Approximate values from a learned model for real and hypothetical materials (not calculations):

According to ML-r²SCAN with HSE06 band edges, Ta2Si on a GaN(000-1) substrate (remark: this method failed a lab check) has an electron barrier of 0.4 eV.
According to ML-r²SCAN with HSE06 band edges, Y5Sn3 on a diamond(111) substrate (remark: this method failed a lab check) has an electron barrier of 4.0 eV.
At the ML-r²SCAN with HSE06 band edges level, Pd2B on a diamond(110) substrate (remark: this method failed a lab check) shows an electron barrier of 4.3 eV.
According to ML-r²SCAN with HSE06 band edges, WNi4 on AlGaSb2(001) (remark: this method failed a lab check) has an electron barrier of 0.6 eV.
According to ML-r²SCAN with HSE06 band edges, RhPb2 on a ZnO(0001) substrate (remark: this method failed a lab check) has an electron barrier of -0.5 eV.
At the ML-r²SCAN with HSE06 band edges level, Ti2Pd on a BAs(001) substrate (remark: this method failed a lab check) shows an electron barrier of 1.0 eV.
At the ML-r²SCAN with HSE06 band edges level, Mg2Cu on GaN(0001) (remark: this method failed a lab check) shows an electron barrier of 1.1 eV.
According to ML-r²SCAN with HSE06 band edges, PtSn4 on AlGaSb2(001) (remark: this method failed a lab check) has an electron barrier of 0.5 eV.
At the ML-r²SCAN with HSE06 band edges level, Ca2In on CdZnTe2(001) (remark: this method failed a lab check) shows an electron barrier of 0.0 eV.
According to ML-r²SCAN with HSE06 band edges, IrSi on a ZnSe(110) substrate (remark: this method failed a lab check) has an electron barrier of 1.1 eV.
At the ML-r²SCAN with HSE06 band edges level, ZrNi3 on a BeTe(001) substrate (remark: this method failed a lab check) shows an electron barrier of 1.8 eV.
According to ML-r²SCAN with HSE06 band edges, Ag3In on an AlSb(001) substrate (remark: this method failed a lab check) has an electron barrier of 1.1 eV.
According to ML-r²SCAN with HSE06 band edges, YRh5 on a β-Ga2O3(010) substrate (remark: this method failed a lab check) has an electron barrier of 0.5 eV.
According to ML-r²SCAN with HSE06 band edges, VNi2 on a ZnO(000-1) substrate (remark: this method failed a lab check) has an electron barrier of 0.1 eV.
At the ML-r²SCAN with HSE06 band edges level, La on a c-BN(001) substrate (remark: this method failed a lab check) shows an electron barrier of 3.6 eV.
At the ML-r²SCAN with HSE06 band edges level, LaGa2 on a diamond(100) substrate (remark: this method failed a lab check) shows an electron barrier of 4.2 eV.
According to ML-r²SCAN with HSE06 band edges, K on β-Ga2O3(010) (remark: this method failed a lab check) has an electron barrier of 0.3 eV.
According to ML-r²SCAN with HSE06 band edges, TaNi3 on a Si(111) substrate (remark: this method failed a lab check) has an electron barrier of 0.6 eV.
At the ML-r²SCAN with HSE06 band edges level, Nb3Rh on an AlN(10-10) substrate (remark: this method failed a lab check) shows an electron barrier of 2.6 eV.
At the ML-r²SCAN with HSE06 band edges level, FePt on an O-terminated diamond(111) substrate (remark: this method failed a lab check) shows an electron barrier of 3.8 eV.
At the ML-r²SCAN with HSE06 band edges level, V2Ga5 on a Si(110) substrate, with segregated Pd (remark: this method failed a lab check) shows an electron barrier of 0.6 eV.
At the ML-r²SCAN with HSE06 band edges level, ZrOs2 on AlGaN2(0001) (remark: this method failed a lab check) shows an electron barrier of 1.0 eV.
According to ML-r²SCAN with HSE06 band edges, PtAl2 on a diamond(110) substrate (remark: this method failed a lab check) has an electron barrier of 4.4 eV.
At the ML-r²SCAN with HSE06 band edges level, Pt5Ga3 on c-BN(110) (remark: this method failed a lab check) shows an electron barrier of 2.7 eV.
According to ML-r²SCAN with HSE06 band edges, TiCo2Ga on a SiGe(100) substrate (remark: this method failed a lab check) has an electron barrier of 0.5 eV.
At the ML-r²SCAN with HSE06 band edges level, Ca5Ag3 on a GaAs(100) substrate (remark: this method failed a lab check) shows an electron barrier of 0.2 eV.
According to ML-r²SCAN with HSE06 band edges, Pt2Si on a ZnTe(001) substrate (remark: this method failed a lab check) has an electron barrier of 1.3 eV.
At the ML-r²SCAN with HSE06 band edges level, Ti2Pd3 on a 4H-SiC(000-1) substrate (remark: this method failed a lab check) shows an electron barrier of 1.4 eV.
At the ML-r²SCAN with HSE06 band edges level, NiAl on a Si(100) substrate, with segregated P (remark: this method failed a lab check) shows an electron barrier of 0.4 eV.
According to ML-r²SCAN with HSE06 band edges, VH2 on Si(110), with segregated Mg (remark: this method failed a lab check) has an electron barrier of 0.3 eV.
According to ML-r²SCAN with HSE06 band edges, Ca2N on an O-terminated diamond(111) substrate (remark: this method failed a lab check) has an electron barrier of 4.0 eV.
At the ML-r²SCAN with HSE06 band edges level, Be4B on a Si(110) substrate (remark: this method failed a lab check) shows an electron barrier of 0.3 eV.